These calculated values have been blurred a little, so none is exact

- ferroelectric orthorhombic hafnia, (Ti(Hf) + N(O)) complex: approximate HSE binding energy (positive if they attract) (N_O(+1) + Ti_Hf(0) → N_O–Ti_Hf(+1)) 1.09 eV